Estimates for ideal, clean interfaces

* tetragonal CoSn2 (100)/rhombohedral LaAlO3 (0001): estimated r2SCAN+rVV10 (remark: this method failed a lab check: work of separation) ideal work of separation (W_sep) 0.67 J/m^2
* tetragonal TaAs (001)/cubic KI (100): estimated r2SCAN+rVV10 (remark: this method failed a lab check: work of separation) ideal work of separation (W_sep) 0.04 J/m^2
* monoclinic NbAs2 (20-1)/tetragonal Ag2ZnSnS4 (110): estimated r2SCAN+rVV10 (remark: this method failed a lab check: work of separation) ideal work of separation (W_sep) 0.73 J/m^2
* cubic SrHg (100)/cubic MgAl2O4 (100): estimated r2SCAN+rVV10 (remark: this method failed a lab check: work of separation) ideal work of separation (W_sep) 2.37 J/m^2
* cubic ScPt (110)/hexagonal Ti2GaC (10-10): estimated r2SCAN+rVV10 ideal work of separation (W_sep) 1.81 J/m^2
* orthorhombic CuSe2 (101)/cubic Ti3InN (110): estimated r2SCAN+rVV10 ideal work of separation (W_sep) 4.25 J/m^2
* cubic Be2C (111)/orthorhombic AgCu2PS4 (010): estimated r2SCAN+rVV10 ideal work of separation (W_sep) 0.63 J/m^2
* hexagonal TiB2 (10-11)/orthorhombic PdSe2 (001): estimated r2SCAN+rVV10 (remark: this method failed a lab check: work of separation) ideal work of separation (W_sep) 1.55 J/m^2